Surrogate-model predictions

compound, method, remark, work of separation [J/m²]
hexagonal K₃Sb(101̄0) grown on cubic BaZrO₃(110), estimated r2SCAN+rVV10, -, 0.3
Fm-3m YSe(100) on P4/nmm LaOBr(001), estimated r2SCAN+rVV10, this method failed a lab check: work of separation, 0.8
P63/mmc AuSn(0001) on Cc Cu2SiS3(010), estimated r2SCAN+rVV10, this method failed a lab check: work of separation, 1
Pnnm OsSb2(101) on F-43m CdTe(100), estimated r2SCAN+rVV10, -, 0.9
Pm-3m MgAu(110) on Pm-3m ScF3(110), estimated r2SCAN+rVV10, this method failed a lab check: work of separation, 0.7
body-centered tetragonal In(101) grown on cubic C(111), estimated r2SCAN+rVV10, this method failed a lab check: work of separation, 2.7
δ-NbN(100) grown on trigonal CaMg₂As₂(0001), estimated r2SCAN+rVV10, this method failed a lab check: work of separation, 1
P4/mmm FePt(101) on P63/mmc Na3Sb(10-10), estimated r2SCAN+rVV10, this method failed a lab check: work of separation, 1.1
Pm-3m NbIr3(111) on I4/mcm CuAl2(211), estimated r2SCAN+rVV10, -, 4.5
fcc Pt(110) grown on orthorhombic ZrPtGe(100), estimated r2SCAN+rVV10, -, 6.1
B2 HoRh(110) grown on cubic GaP(110), estimated r2SCAN+rVV10, this method failed a lab check: work of separation, 2.2
TaN(101̄0) [P6̄2m] grown on hexagonal Pt₂B(0001), estimated r2SCAN+rVV10, -, 4.1
Cd(0001)/HfSi(111) interface, estimated r2SCAN+rVV10, "this method has passed no lab check, and failed one on pairs that react", 1.6
cubic TiRu(110) grown on hexagonal Mg(0001), estimated r2SCAN+rVV10, -, 2.8
fcc Th(100) grown on cubic CdTe(110), estimated r2SCAN+rVV10, this method failed a lab check: work of separation, 1.6
Cmcm YSi(111) on P21/c Pd7Se2(001), estimated r2SCAN+rVV10, -, 2.9
cubic TaN(100) grown on orthorhombic CrB(010), estimated r2SCAN+rVV10, -, 3.7
hexagonal LiPd(101̄0) grown on trigonal Ti₆O(0001), estimated r2SCAN+rVV10, -, 4.2
hexagonal Nb₃Te₄(101̄0) grown on B2 YAg(100), estimated r2SCAN+rVV10, -, 2.2
tetragonal Sn(100) grown on hexagonal Ni₃N(101̄1), estimated r2SCAN+rVV10, -, 3.1
tetragonal Ga₂AsP(100) [zincblende (110)] grown on cubic CdTe(110), estimated r2SCAN+rVV10, -, 0.4
P213 RuGe(100) on R-3c AlF3(01-12), estimated r2SCAN+rVV10, -, 0.6
zinc-blende BeTe(110) grown on tetragonal Cu₂S(101), estimated r2SCAN+rVV10, -, 0.5
tetragonal Mo₅Ge₃(101) grown on tetragonal TiGa₃(112), estimated r2SCAN+rVV10, -, 3.3
Fddd TiGe2(111) on I4/mmm La2BiO2(103), estimated r2SCAN+rVV10, -, 1.1
Mo(110) on TiSi2(111) (C49 structure), estimated r2SCAN+rVV10, "this method has passed no lab check, and failed one on pairs that react", 4.2
R-3 BiI3(0001) on P-3m1 SnS2(0001), estimated r2SCAN+rVV10, -, 0.2
bcc Ta(110) grown on body-centered tetragonal In(110), estimated r2SCAN+rVV10, -, 2.7
monoclinic Ni₃Sn₄(201̄) grown on tetragonal Mn₂Au(001), estimated r2SCAN+rVV10, -, 2.8
tetragonal Ta₂Ni(110) grown on trigonal CaCd₂As₂(101̄1), estimated r2SCAN+rVV10, this method failed a lab check: work of separation, 2.5
Fm-3m RbF(100) on P4/nmm BaHBr(001), estimated r2SCAN+rVV10, -, 0.2
P4/mmm CuAu(001) on Pm-3m TlBr(100), estimated r2SCAN+rVV10, this method failed a lab check: work of separation, 0.7